* Hg2BeTe3 (Cmc21), substitutional vanadium on the Hg site: ML-r²SCAN+rVV10 with HSE06 band edges (remark: further charges may be stable) (1+/0) level relative to the valence band maximum 0.39 eV